# Machine-learning estimates for known or invented materials

* Pd3Te2(010) covered by LaPd3(100): ML-r2SCAN+rVV10 junction contact potential -0.17 eV
* Fm-3m LaTe(100) on I4/mmm In(101): ML-r2SCAN+rVV10 junction contact potential -1.16 eV